Surrogate-model predictions

estimated r2SCAN+rVV10 gives Zr2Se(110) on top of Ta3B2(111) an ideal work of separation of 3.84 J/m².